Machine-learning estimates, not calculations

rutile RuO2 (101)/tetragonal AgInS2 (110) was studied in ML-estimated r2SCAN+rVV10 (remark: this method failed a lab check: work of separation), where its ideal work of separation (W_sep) equals 0.8 J/m^2.
fcc Rh (111)/B2 YAg (110) was studied in ML-estimated r2SCAN+rVV10, where its ideal work of separation (W_sep) equals 3.9 J/m^2.
Within ML-estimated r2SCAN+rVV10, monoclinic Ni3Sn4 (20-1)/rhombohedral CuInO2 (01-12) (remark: this method failed a lab check: work of separation) is found to have an ideal work of separation (W_sep) of 1.1 J/m^2.
orthorhombic Ni3B (010)/trigonal Sc2C (0001) was studied in ML-estimated r2SCAN+rVV10, where its ideal work of separation (W_sep) equals 4.1 J/m^2.
trigonal La2O2S (0001)/trigonal Ge2Sb2Te5 (0001) was studied in ML-estimated r2SCAN+rVV10, where its ideal work of separation (W_sep) equals 0.4 J/m^2.
bcc W (100)/monoclinic TaON (100) was studied in ML-estimated r2SCAN+rVV10 (remark: this method failed a lab check: work of separation), where its ideal work of separation (W_sep) equals 2.9 J/m^2.
orthorhombic YGe3 (010)/C15 HfMo2 (110) was studied in ML-estimated r2SCAN+rVV10, where its ideal work of separation (W_sep) equals 4.4 J/m^2.
Im-3m Ta(110) on P63/mmc BaAgSb(10-10) was studied in ML-estimated r2SCAN+rVV10 (remark: this method failed a lab check: work of separation), where its ideal work of separation (W_sep) equals 1.5 J/m^2.
Within ML-estimated r2SCAN+rVV10, monoclinic NbSb2 (10-1)/cubic PdCu3 (100) is found to have an ideal work of separation (W_sep) of 2.1 J/m^2.
Within ML-estimated r2SCAN+rVV10, P63/mmc PtSn(10-11) on P-3m1 ZrTe2(0001) is found to have an ideal work of separation (W_sep) of 1 J/m^2.
Within ML-estimated r2SCAN+rVV10, cubic ZnS (100)/orthorhombic MoO3 (100) is found to have an ideal work of separation (W_sep) of 0.5 J/m^2.
Within ML-estimated r2SCAN+rVV10, fcc Rh (100)/trigonal Ge2As2Te5 (0001) (remark: this method failed a lab check: work of separation) is found to have an ideal work of separation (W_sep) of 2.3 J/m^2.
Within ML-estimated r2SCAN+rVV10, cubic TiRu (100)/loellingite FeAs2 (101) (remark: this method failed a lab check: work of separation) is found to have an ideal work of separation (W_sep) of 4 J/m^2.
Within ML-estimated r2SCAN+rVV10, P4/mmm NbRu(111) on P63mc MoN(10-11) is found to have an ideal work of separation (W_sep) of 4 J/m^2.
Within ML-estimated r2SCAN+rVV10, bcc Na (100)/cubic Fe3O4 (111) is found to have an ideal work of separation (W_sep) of 1.6 J/m^2.
P-3m1 Ba3MgNb2O9(10-12) on F-43m BeTe(110) was studied in ML-estimated r2SCAN+rVV10, where its ideal work of separation (W_sep) equals 1.1 J/m^2.
orthorhombic VB (010)/orthorhombic CaTi2O4 (010) was studied in ML-estimated r2SCAN+rVV10, where its ideal work of separation (W_sep) equals 3.3 J/m^2.
P63/mmc AuSn(0001) on Fm-3m TiN(100) was studied in ML-estimated r2SCAN+rVV10, where its ideal work of separation (W_sep) equals 1.3 J/m^2.
Within ML-estimated r2SCAN+rVV10, monoclinic Ni3Sn4 (100)/cubic GaAs (100) (remark: this method failed a lab check: work of separation) is found to have an ideal work of separation (W_sep) of 1.8 J/m^2.
tetragonal CoPt (001)/orthorhombic BaNb2O6 (010) was studied in ML-estimated r2SCAN+rVV10 (remark: this method failed a lab check: work of separation), where its ideal work of separation (W_sep) equals 1.2 J/m^2.
Within ML-estimated r2SCAN+rVV10, emplectite BiCuS2 (001)/monoclinic BiS2 (10-1) is found to have an ideal work of separation (W_sep) of 0.6 J/m^2.
cubic TaN (100)/rhombohedral Ni3S2 (10-11) was studied in ML-estimated r2SCAN+rVV10, where its ideal work of separation (W_sep) equals 1.9 J/m^2.
Within ML-estimated r2SCAN+rVV10, fcc Pd (100)/tetragonal BaHI (001) (remark: this method failed a lab check: work of separation) is found to have an ideal work of separation (W_sep) of 0.9 J/m^2.
hexagonal ZrB2 (0001)/trigonal CaCd2As2 (0001) was studied in ML-estimated r2SCAN+rVV10 (remark: this method failed a lab check: work of separation), where its ideal work of separation (W_sep) equals 2.3 J/m^2.